These calculated values have been blurred a little, so none is exact.

Going by approximate r2SCAN with HSE06 band edges, the E_c − E_F at the interface for PtSn4 in contact with Si(110) (remark: this method failed its lab check) should be about 0.5 eV.
Here the work of separation W_sep without relaxation for Hf3Nb on an amorphous SiO2 substrate (remark: a learned potential made the glass) is given by approximate r2SCAN meta-GGA as about 2.17 J m-2.
Modelling Ge on Si's site next to Si on N's site in beta-Si3N4 (P63/m) (remark: Ge_Si–Si_N(0) can rearrange into a lower defect; Ge_Si–Si_N can rearrange into a lower defect) with approximate HSE06 hybrid DFT, one finds that the E_bind (neutral pair from neutral constituents, positive means attraction) is 1.40 eV.
Next is diffusion of titanium-site magnesium via titanium vacancies in TiO2 (P4_2/mnm, tetragonal, rutile, -6 charge state) (remark: 1 of the search's elastic bands or relaxations gave no result, which could hide a lower path; The guest and the vacancy have formal charges of one sign, so they may repel, and be kept together only by the definition), where approximate r2SCAN meta-GGA puts the maximum saddle-point energy of jumps in which the solute moves at 1.71 eV.
Using approximate HSE06 hybrid DFT, we find that the E_bind (neutral pair from neutral constituents, positive means attraction) for Cl on Se's site next to a vacancy of Se in 2H-WSe2 (P63/mmc) is about 0.54 eV.
Turning to Ge substituting for Ga or In at the In0.5Ga0.5As/InP(001) interface (sheet concentration of 1.43×10¹⁴ atoms/cm²), the approximate r2SCAN meta-GGA impurity energy difference (In0.5Ga0.5As bulk minus InP bulk) amounts to -0.12 eV.
At the approximate dielectric-dependent hybrid + SOC level, the valence band offset of the first layer with respect to the second layer for a Ba0.5Pb0.5Ti0.5Ge0.5O3/BaGe0.5Sn0.5O3 heterostructure (substrate: BaSn0.5Ge0.5O3(001)) is 0.76 eV.
Modelling substitutional nitrogen on the oxygen site adjacent to substitutional nitrogen on the oxygen site in ZrHfO4 (Pc, monoclinic, compositionally ordered alloy) with approximate r2SCAN meta-GGA, one finds that the E_bind ((N_O-N_O)[3+] from N_O[1+] + N_O[2+], positive means attraction) is about 3.4 eV.
The approximate HSE06 + SOC prediction for the change in electron Schottky barrier height of P for Si in plane 4 (site 1, with 4 Si as neighbours) at a contact of amorphous Ti0.33Si0.67 on Si, sample 3 is -1.10 eV.
We consider platinum diffusing interstitially in Si2N2O (Cmc2_1, orthorhombic, orthorhombic, neutral), for which the approximate r2SCAN meta-GGA migration energy along [0 0 1] is 0.23 eV.
In approximate r2SCAN meta-GGA, the Gibbs energy of GB segregation associated with vanadium in molybdenum at 500 K is about 0.1 eV.
In the approximate PBE0 description of substitutional boron on the magnesium site in MgO (remark: some electrons of B_Mg(-2) may be the host's own), the double acceptor level (1−/2−) above E_v is 6.9 eV.
Applied to substitutional nitrogen on the carbon site adjacent to substitutional aluminum on the silicon site in 3C-SiC (F-43m, cubic) (remark: Al_Si(0) may not be converged), approximate HSE06 hybrid DFT gives the E_bind (neutral pair from neutral constituents, positive means attraction) as 2.89 eV.
In the approximate HSE06 hybrid DFT description of Ga on Mg's site next to Ga on Mg's site in MgO (Fm-3m), the E_bind (neutral pair from neutral constituents, positive means attraction) is 1.06 eV.
The ideal work of separation for a film of cubic C(111) on Sb2Te3(0001), according to approximate r2SCAN+rVV10, is about 0.92 J m-2.
Next is helium diffusing interstitially in ZnS (F-43m, cubic, zinc-blende, neutral), where approximate r2SCAN meta-GGA puts the migration barrier for 3D diffusion at 0.6 eV.
